However they are worded, all statements below give machine-learned estimates of the named method's results, not calculations or measurements. Some random noise has been added.

The estimated HSE06 value of the binding energy Eb for neutral pair from neutral constituents (energy released on pairing) for the complex formed by interstitial silver and silicon-site magnesium (Ag_{i}–Mg_{Si}) in zinc-blende SiGe (ordered alloy structure) is 1.58 eV.
We report the estimated HSE06 incremental interstitial binding energy for Pd at an interstitial site held at a single Ga3V defect in diamond-cubic Ge (Fd$\bar{3}$m) (remark: all defects neutral) as about 3.2 eV.
The binding energy (positive if they attract) (between neutral defects) for the Co-Co pair (Co<sub>Ge</sub>–Co<sub>Si</sub>) in zinc-blende SiGe (an ordered alloy), according to estimated HSE06, is 0.59 eV.
This section concerns the (Ag_Ge–Ga_Ge) defect complex in α-germanium, whose binding energy (positive if they attract) (between neutral defects) in estimated HSE06 is 0.1 eV.
In the case of the Ni-Nb pair (Ni_Ge–Nb_Ge) in zincblende GeSi (long-range-ordered alloy), the binding energy (positive if they attract) (between neutral defects) from estimated HSE06 is 1.5 eV.
What does estimated HSE06 give for the association energy (neutral pair from neutral constituents, energy cost of separating the pair) of the Al-Se pair (Al$_\text{Ge}$–Se$_\text{Ge}$) in zinc-blende Si$_{0.5}$Ge$_{0.5}$ (ordered alloy)? 1.7 eV.
Estimated total complex binding energy (summed formation energies of the neutral constituents minus that of the neutral cluster) for a monovacancy with one Sn and two As substituted in its first shell in diamond-cubic Ge (Fd-3m) (estimated HSE06): 3.7 eV.
Estimated pairing energy (neutral pair from neutral constituents, positive means attraction) for a Cr substitutional next to a H substitutional (CrGe–HGe) in α-germanium (estimated HSE06): 1.4 eV.
Estimated HSE06 puts the E_b (> 0 is attractive) for neutral defects for Mn on Si's site next to Re on Si's site in zinc-blende SiGe (F-43m, an ordered alloy) at 0.9 eV.
In the estimated HSE06 description of the complex formed when Li at an interstitial site joins a vacancy whose nearest neighbours include one Ge in diamond cubic Si (Fd-3m) (remark: all defects neutral), the interstitial trapping energy is 2.0 eV.
In this work, the trapping energy (energy released when the neutral cluster binds one more neutral interstitial) for the complex formed when an interstitial Na atom joins a vacancy decorated with two Bi on adjacent substitutional sites in diamond-cubic Ge (Fd-3m) at the estimated HSE06 level is 1.1 eV.
Estimated HSE06 puts the binding energy (positive if they attract) (between neutral defects) for O_Si–Znᵢ in zinc blende SiGe (chemically ordered alloy) at about 2.97 eV.
Question: For an interstitial Cu atom trapped by a cluster of four Ge substituted next to a vacancy in diamond cubic elemental silicon (Fd-3m, #227), what is the interstitial detachment energy (cost of moving the added interstitial far from the cluster, all species neutral) in estimated HSE06? Answer: 3.31 eV.
Property: binding energy (positive if they attract) (between neutral defects); system: the C_Ge–Hf_i pair in α-Ge; estimated HSE06 value: 1.57 eV.
